Machine-learning estimates, not calculations

With ML-estimated r²SCAN+rVV10, we obtain for rhombohedral RbLaO2(10-14) with a bcc Na(100) overlayer (remark: this method failed a lab check: work of separation) a work per unit area to separate the interface into two free surfaces of 0.26 J/m2.
With ML-estimated r²SCAN+rVV10, we obtain for orthorhombic Ca3VN3(010) with a tetragonal MoO2(100) overlayer (remark: this method failed a lab check: work of separation) a work per unit area to separate the interface into two free surfaces of 1.48 J/m2.
With ML-estimated r²SCAN+rVV10, we obtain for P41212 TeO2(101) on Pna21 BeSiN2(010) a work per unit area to separate the interface into two free surfaces of 2.14 J/m2.
With ML-estimated r²SCAN+rVV10, we obtain for hexagonal NbAu2(10-10) with a tetragonal NbTe4(110) overlayer a work per unit area to separate the interface into two free surfaces of 2.41 J/m2.
Calculations on cubic Na2S(111) with a cubic FeCo(110) overlayer with ML-estimated r²SCAN+rVV10 (remark: this method failed a lab check: work of separation) yield a work per unit area to separate the interface into two free surfaces of 0.51 J/m2.
With ML-estimated r²SCAN+rVV10, we obtain for Pnma TiB(001) on R-3m NaRhO2(10-14) (remark: this method failed a lab check: work of separation) a work per unit area to separate the interface into two free surfaces of 4.05 J/m2.
With ML-estimated r²SCAN+rVV10, we obtain for rhombohedral NaRhO2(10-14) with a L21 Co2FeAl(100) overlayer (remark: this method failed a lab check: work of separation) a work per unit area to separate the interface into two free surfaces of 2.4 J/m2.
With ML-estimated r²SCAN+rVV10, we obtain for C49 ZrSi2(021) with a cubic Ni3Ge(100) overlayer a work per unit area to separate the interface into two free surfaces of 4.81 J/m2.
With ML-estimated r²SCAN+rVV10, we obtain for trigonal CaMg2Sb2(0001) with a cubic ScB12(111) overlayer (remark: this method failed a lab check: work of separation) a work per unit area to separate the interface into two free surfaces of 1.77 J/m2.
Calculations on orthorhombic ZrPtGe(100) with a fluorite-type PtIn2(111) overlayer with ML-estimated r²SCAN+rVV10 yield a work per unit area to separate the interface into two free surfaces of 2.59 J/m2.
With ML-estimated r²SCAN+rVV10, we obtain for monoclinic Hf2Te(001) with a cubic Ir(100) overlayer a work per unit area to separate the interface into two free surfaces of 3.11 J/m2.
Calculations on cubic SrO(100) with a wurtz-stannite Cu2HgSiS4(010) overlayer with ML-estimated r²SCAN+rVV10 yield a work per unit area to separate the interface into two free surfaces of 0.44 J/m2.
Calculations on cubic ScAl3(100) with a tetragonal FePd(001) overlayer with ML-estimated r²SCAN+rVV10 yield a work per unit area to separate the interface into two free surfaces of 3.76 J/m2.
With ML-estimated r²SCAN+rVV10, we obtain for a film of In(101) on LiCl(110) (remark: this method failed a lab check: a work of adhesion's change between two substrates) a reversible work per unit area to separate the interface into two free surfaces of 0.31 J/m2.
Calculations on P63/mcm Sc5Si3(10-10) on P63/mmc Ti2GaN(0001) with ML-estimated r²SCAN+rVV10 yield a work per unit area to separate the interface into two free surfaces of 3.91 J/m2.
Calculations on a film of Al(111) on Sc2Si2O7(110) with ML-estimated r²SCAN+rVV10 (remark: this method failed a lab check: a work of adhesion's change between two substrates) yield a reversible work per unit area to separate the interface into two free surfaces of 0.74 J/m2.
Calculations on tetragonal Ba2ZnN2(001) with a cubic BaF2(110) overlayer with ML-estimated r²SCAN+rVV10 yield a work per unit area to separate the interface into two free surfaces of 0.81 J/m2.
Calculations on hexagonal CuS(0001) with an A15 Nb3Au(111) overlayer with ML-estimated r²SCAN+rVV10 yield a work per unit area to separate the interface into two free surfaces of 3.94 J/m2.
Calculations on cubic Cu3VS4(100) with an orthorhombic Bi2TeO6(010) overlayer with ML-estimated r²SCAN+rVV10 yield a work per unit area to separate the interface into two free surfaces of 0.79 J/m2.
With ML-estimated r²SCAN+rVV10, we obtain for fluorite ThO2(110) with a tetragonal MoO2(101) overlayer (remark: this method failed a lab check: work of separation) a work per unit area to separate the interface into two free surfaces of 1.3 J/m2.
With ML-estimated r²SCAN+rVV10, we obtain for rock-salt LiI(100) with a cubic AcH2(111) overlayer (remark: this method failed a lab check: work of separation) a work per unit area to separate the interface into two free surfaces of 0.46 J/m2.
Calculations on C2/m Ga2O3(100) on F-43m LiZnN(110) with ML-estimated r²SCAN+rVV10 yield a work per unit area to separate the interface into two free surfaces of 0.98 J/m2.
With ML-estimated r²SCAN+rVV10, we obtain for tetragonal MoSi2(110) with a cubic SrTl(110) overlayer a work per unit area to separate the interface into two free surfaces of 1.9 J/m2.
With ML-estimated r²SCAN+rVV10, we obtain for cubic Cu3NbS4(100) with an orthorhombic ZrGe2(010) overlayer (remark: this method failed a lab check: work of separation) a work per unit area to separate the interface into two free surfaces of 1.5 J/m2.
Calculations on GaSe(0001) (P63/mmc) with a cubic BaS(100) overlayer with ML-estimated r²SCAN+rVV10 yield a work per unit area to separate the interface into two free surfaces of 0.31 J/m2.
Calculations on MoSi2-type TaNi2(001) with a cubic RuAl(100) overlayer with ML-estimated r²SCAN+rVV10 yield a work per unit area to separate the interface into two free surfaces of 5.07 J/m2.
Calculations on I4/mmm VNi3(001) on P-6m2 TaN(10-10) with ML-estimated r²SCAN+rVV10 yield a work per unit area to separate the interface into two free surfaces of 3.78 J/m2.
With ML-estimated r²SCAN+rVV10, we obtain for cubic Li2Te(111) with an orthorhombic GeSe(100) overlayer a work per unit area to separate the interface into two free surfaces of 0.36 J/m2.
Calculations on hexagonal KSnAs(10-10) with an orthorhombic GeSe(100) overlayer with ML-estimated r²SCAN+rVV10 yield a work per unit area to separate the interface into two free surfaces of 0.46 J/m2.
With ML-estimated r²SCAN+rVV10, we obtain for trigonal AgScSe2(0001) with a cubic MgAu(111) overlayer (remark: this method failed a lab check: work of separation) a work per unit area to separate the interface into two free surfaces of 1.75 J/m2.
With ML-estimated r²SCAN+rVV10, we obtain for P63/mmc Ru(0001) on Pm-3m CsBr(110) (remark: this method failed a lab check: work of separation) a work per unit area to separate the interface into two free surfaces of 0.63 J/m2.
Calculations on I4/mmm TiAl3(001) on Fm-3m TaC(100) with ML-estimated r²SCAN+rVV10 yield a work per unit area to separate the interface into two free surfaces of 2.72 J/m2.